Sr2Rh3PdGa4 (P-4m2) | ML-DFT (r2SCAN) | formation enthalpy -0.73 eV/atom